Machine-learning estimates, not calculations

{"compound": "CuZn(110)/β-silicon nitride-type Si3N4(10−10)", "method": "ML-predicted r2SCAN+rVV10", "remark": "this method failed its lab check", "work of separation [J/m2]": 1.6}
{"compound": "cubic AuZn(110) deposited on rutile RuO2(110)", "method": "ML-predicted r2SCAN+rVV10", "work of separation [J/m2]": 1.8}